Surrogate-model predictions

{"formula": "I4/mmm In(110) on I4/mcm BaTe2(112)", "xc": "ML-predicted r²SCAN+rVV10", "remark": "this method failed a lab check: work of separation", "work of separation [J/m²]": 0.75}
{"formula": "rhombohedral NaErS2 (10-14)/monoclinic neodymium disulfide (010)", "xc": "ML-predicted r²SCAN+rVV10", "work of separation [J/m²]": 0.73}